Note: every value here is a machine-learned estimate of the named method's result; none was calculated or measured. Some random noise has been added.

We report the ML-estimated HSE06 binding energy (neutral pair relative to its separate neutral parts, positive if bound) for Mg occupying one Cd site as a nearest neighbour of Sb on the Te sublattice in zinc-blende CdTe as 0.2 eV.
ML-estimated HSE06 puts the binding energy (energy released when two neutral defects form a neutral pair) for the Cd-on-In substitution and a single Ru interstitial side by side in In2O3 at 3.0 eV.
At the ML-estimated HSE06 level, the binding energy (drop in energy from two distant neutral defects to one neutral pair) for a complex of one Sc atom in an interstitial position and the La_Si substitutional defect at nearest-neighbour separation in β-Si3N4 is 5.29 eV.
Checked the ML-estimated HSE06 binding energy (drop in energy from two distant neutral defects to one neutral pair) for one Sb atom in place of a host O atom and an empty O lattice site on neighbouring sites in Y2O3 and got 3.9 eV.
Property: defect binding energy (pair and separate parts all uncharged, positive means bound); system: Sb occupying one W site and one Mo atom in an interstitial position side by side in WS2 (P63/mmc); ML-estimated HSE06 value: 1.8 eV.
If you need the defect binding energy (pair and separate parts all uncharged, positive means bound) for a single Ni atom replacing Al adjacent to one Pd atom in an interstitial position in α-Al2O3, ML-estimated HSE06 gives about 2.0 eV.
The entry for the 1NN complex of the C_W substitutional defect with the W monovacancy in monolayer WSe2 records the ML-estimated HSE06 binding energy (cost of moving the two defects far apart, all species neutral) as 1.54 eV.
Note that the ML-estimated HSE06 pair dissociation energy (energy needed to split the neutral pair into isolated neutral defects) for the As-on-In substitution directly beside an interstitial W atom in crystalline InGaZnO4, with Ga and Zn ordered in rows is about 2.57 eV.
The ML-estimated HSE06 number for the binding energy (energy released when two neutral defects form a neutral pair) of Ba occupying one Sn site adjacent to Na at an interstitial site in SnO2 is 3.4 eV.
Estimated pair binding energy for a complex of the Sb_O substitutional defect and Na at an interstitial site at nearest-neighbour separation in In2O3 (Ia-3) (remark: all defects neutral) (ML-estimated HSE06): about 0.72 eV.
In ML-estimated HSE06, the pair binding energy (energy of the isolated neutral defects minus that of the neutral pair) associated with AlN with one Zn atom in place of a host Al atom sitting right next to the Na interstitial is 5.1 eV.
ML-estimated HSE06 puts the neutral binding energy (referenced to the two isolated neutral defects, positive if pairing is favoured) for Br occupying one O site with As on the O sublattice as its nearest neighbour in quartz-type GeO2 at 2.8 eV.
If ML-estimated HSE06 is used for a defect pair in ZnO (P63mc) with the S_i defect next to a vacancy left by a missing Zn atom, the resulting complex binding energy (sum of the two neutral formation energies minus that of the neutral pair) is 3.7 eV.
Applied to an interstitial Sc atom and one H atom in place of a host Sb atom on neighbouring sites in GaSb, ML-estimated HSE06 gives the pair stabilization energy (energy saved by combining two neutral defects into a neutral complex) as 1.9 eV.
We report the ML-estimated HSE06 pair dissociation energy (energy needed to split the neutral pair into isolated neutral defects) for the nearest-neighbour configuration of substitutional Te on the O site and Zr substituting for Sc in Sc2O3 as -0.4 eV.
[ML-estimated HSE06] The pair binding energy (neutral charge states, negative if unbound) for a defect pair in orthorhombic Si2N2O with an extra Mn atom between lattice sites next to one Pd atom in place of a host Si atom is about 6.1 eV.
At the ML-estimated HSE06 level, the association energy (energy released on pairing, with all species neutral) for a complex of Co at a site normally held by B and substitutional Al on the B site at nearest-neighbour separation in BAs is 0.28 eV.
